- NiPd12Ru4Au (space group No. 194): ML-r²SCAN transport spin polarisation 12 %
- ScIr3Rh2 (space group No. 12): ML-r²SCAN transport spin polarisation 1 %
- Sc6NiSb2 (space group No. 189): ML-r²SCAN transport spin polarisation 46 %
- FeSr8 (space group I4/mmm): ML-r²SCAN transport spin polarisation 10 %